# Estimates from a network trained on simulations

According to ML-r²SCAN with hybrid band edges, amorphous Sc0.9Nd0.1O0.91N0.39 on GaN (remark: a learned potential made the glass; this method failed a lab check; 4f levels left out) has an electron barrier of 1.08 eV.
At the ML-r²SCAN with hybrid band edges level, amorphous Nb0.9Nd0.1O2.4 on monolayer MoSe2 (remark: a learned potential made the glass; this method failed a lab check; 4f levels left out) shows an electron barrier of 0.10 eV.
At the ML-r²SCAN with hybrid band edges level, the a-P0.6Mg0.4O1.9/InAs heterojunction (remark: a learned potential made the glass; this method failed a lab check) shows an electron barrier of 5.11 eV.
At the ML-r²SCAN with hybrid band edges level, the a-Mg2O5/GaN heterojunction (remark: a learned potential made the glass; this method failed a lab check) shows an electron barrier of 2.24 eV.